ML-DFT (r2SCAN) predicts that the (211) surface of CuKI2 (I4/mcm) has an ionization energy of 4.70 eV. ML-HSE06+SOC gives the Ge0.25Si0.75/gallium arsenide interface, coherently strained to (001)-oriented InP (remark: this method failed a lab check) an electron barrier from the first layer into the second of 0.32 eV. ML-DFT (r2SCAN) gives a dilute Ga solute in Li (I4/mmm) a heat of solution from its element of -0.75 eV. ML-DD-r2SCANH with spin-orbit coupling predicts that RbNbTe2 (P63/mmc) has a predicted band gap of 0.99 eV. ML-hybrid DFT (HSE06) predicts that Bi4O2(SO4)S3 (Cm, no. 8) has a predicted band gap of 2.01 eV. ML-hybrid DFT (HSE06) gives non-crystalline SiSrOx (Si:Sr = 84:16) (remark: a learned potential made the glass) a predicted gap with tail states of 5.47 eV. ML-r2SCAN+rVV10 with HSE06 band edges predicts that the nickel monoaluminide (110)–Hf-terminated orthorhombic perovskite-structured strontium hafnate (010) interface has an electron barrier of 2.41 eV. ML-DFT (r2SCAN) gives amorphous Si87Ca13 oxynitride with 83% N (remark: a learned potential made the glass) a static dielectric constant of 9.1.